Estimated by a model fitted to DFT

| crystal | system | theory | remark | result |
|---|---|---|---|---|
| 3C-SiC | Be on the Si sublattice adjacent to the Bi-on-Si substitution | estimated HSE06 | shallow levels aren't counted | (0/-1) level measured from the valence band maximum 0.8 eV |
| monoclinic gallium oxide | vanadium interstitial next to a strontium-for-gallium substitution | ML-predicted hybrid DFT (HSE06) | shallow levels aren't counted | (+2/+1) charge transition level above the VBM 2.37 eV |